Rough figures, taken from calculations and perturbed at random.

Our approximate r2SCAN+rVV10 with HSE06 band edges estimate of the CBM of the film relative to the substrate for the tetragonal BaCu₂O₂(001)/cubic germanium telluride (100) heterojunction is about 0.90 eV.
Turning to the monoclinic tantalum pentoxide (110)/chalcopyrite magnesium germanium arsenide (101) heterojunction, the approximate r2SCAN+rVV10 with HSE06 band edges CBM of the film relative to the substrate amounts to -0.45 eV.
The approximate r2SCAN+rVV10 with HSE06 band edges prediction for the CBM of the film relative to the substrate of Fm-3m SrF2(111) on P-3m1 CaO2H2(0001) is 0.6 eV.
We consider the monoclinic alumina(100)/perovskite praseodymium scandate (101) heterojunction (remark: 4f levels left out), for which the approximate r2SCAN+rVV10 with HSE06 band edges CBM of the film relative to the substrate is -0.33 eV.
System: the orthorhombic barium iodide (001)/rhombohedral gallium oxide (10-11) heterojunction; functional: approximate r2SCAN+rVV10 with HSE06 band edges; CBM of the film relative to the substrate: 2.43 eV.
Property: CBM of the film relative to the substrate; system: the cubic cobalt chromite (110)/orthorhombic lanthanum scandate (001) heterojunction; approximate r2SCAN+rVV10 with HSE06 band edges value: about -0.74 eV.
The approximate r2SCAN+rVV10 with HSE06 band edges number for the CBM of the film relative to the substrate of the tetragonal Ba₂HfS₄(001)/rhombohedral KPrS₂(0001) heterojunction (remark: 4f levels left out) is about -3.04 eV.
Q: What is the approximate r2SCAN+rVV10 with HSE06 band edges CBM of the film relative to the substrate for F-43m YNiSb(100) on I-42d CuAlTe2(001)? A: -1.69 eV.
As for the rhombohedral calcium cyanamide (01-12)/cubic germanium telluride (110) heterojunction, the CBM of the film relative to the substrate with approximate r2SCAN+rVV10 with HSE06 band edges comes out at about 3.4 eV.
